Estimates for ideal, clean interfaces

crystal, theory, remark, ideal work of separation (W_sep) [J m-2]
LaZn5(11-21) with a Ta4N5(001) overlayer, ML-r2SCAN+rVV10, -, 2.2
Fm-3m Ir(100) on P42/nmc HfO2(001), ML-r2SCAN+rVV10, this method failed a lab check: work of separation, 1.66
P63/mmc VP(10-10) on P41212 Ti5Si4(101), ML-r2SCAN+rVV10, -, 3.3
P63/mmc Co(0001) on I4/mmm TiAl3(101), ML-r2SCAN+rVV10, -, 3.64
P(010) with an AuSn4(010) overlayer, ML-r2SCAN+rVV10, this method failed a lab check: work of separation, 0.41
Pm-3m YbHg(100) on F-43m SiC(110), ML-r2SCAN+rVV10, this method failed a lab check: work of separation, 2.47
CaIr2P2(0001) with a WSe2(0001) overlayer, ML-r2SCAN+rVV10, -, 0.58
IrGe4(10-11) with a TiRe(100) overlayer, ML-r2SCAN+rVV10, -, 4.26